# Learned estimates of DFT results (not first-principles results)

Within ML-r²SCAN with HSE06 band edges, a Pt₂Sn₃ contact to AlGaN₂(101̄0) (remark: this method failed a lab check) is found to have an n-type SBH of 2.13 eV.

a TaMoN contact to AlN(0001) was studied in ML-r²SCAN with HSE06 band edges (remark: this method failed a lab check), where its n-type SBH equals 2.77 eV.